Estimated by a model fitted to DFT

According to ML-hybrid DFT (HSE06), the (Li_Si + Nᵢ) complex in beta-N₄Si₃ (remark: shallow levels aren't counted) has a (6−/4−) level's depth below the conduction band minimum of 0.81 eV.
At the ML-hybrid DFT (HSE06) level, the (Re_La + Sn_Al) complex in rhombohedral AlLaO₃ (No. 167) (remark: shallow levels aren't counted) shows a (3+/4+) level's depth below the conduction band minimum of 3.86 eV.
According to ML-predicted hybrid DFT (HSE06), the (C_Mg + Hf_Mg) complex in MgO (No. 225) (remark: shallow levels aren't counted) has a (1+/2+) level's depth below the conduction band minimum of 1.99 eV.
According to surrogate hybrid DFT (HSE06), C on In's site next to Ga on In's site in zinc-blende InP (F-43m) (remark: shallow levels aren't counted) has a (1−/1+) level's depth below the conduction band minimum of 0.03 eV.
At the ML-estimated hybrid DFT (HSE06) level, B on Al's site next to Ga on Al's site in θ-Al2O3 (C2/m) (remark: shallow levels aren't counted) shows a (0/1+) level's depth below the conduction band minimum of 5.98 eV.